Estimated by a model fitted to DFT

{"compound": "β-Mo₂N (001)/cubic Fe (100) stack", "method": "ML-r²SCAN+rVV10", "work of separation (WoS) [J m⁻²]": 3.6}
{"compound": "cubic CoSi₂ (111)/orthorhombic BaPd (111) stack", "method": "ML-r²SCAN+rVV10", "work of separation (WoS) [J m⁻²]": 2}